Estimated by a model fitted to DFT

monoclinic HfO2 in P21/c, Hf interstitial as a nearest neighbour of interstitial Cu by surrogate HSE06 -> Fermi-level-dependent binding energy at the host's own trapped hole's level -3.07 eV